Machine-learning estimates, not calculations

crystal	theory	remark	work of separation [J m-2]
orthorhombic BaPd (010) on top of trigonal TiSe$_{2}$ (0001)	estimated r²SCAN+rVV10	-	1.24
RuAl(110) on CaWO4(001) (scheelite structure)	estimated r²SCAN+rVV10	this method failed a lab check: a work of adhesion's change between two substrates	0.87
orthorhombic PtGe$_{2}$ (110) on top of cubic YZn (111)	estimated r²SCAN+rVV10	-	3.07
Rh (001)/Ta-terminated tungsten carbide-structured TaN (10−12)	estimated r²SCAN+rVV10	this method has passed no lab check, and failed one on pairs that react	5.67
Na (110)/Al-terminated LiAlO$_{2}$ (101)	estimated r²SCAN+rVV10	this method failed a lab check: a work of adhesion's change between two substrates	1.12
cubic Ge (111) on top of tetragonal PtS (100)	estimated r²SCAN+rVV10	-	1.82
hexagonal NbSi$_{2}$ (10-11) on top of TaN (10-10) (P-6m2)	estimated r²SCAN+rVV10	-	2.15
Pm-3n Nb3Au(100) on Cmcm Y3Ge4(001)	estimated r²SCAN+rVV10	-	3.28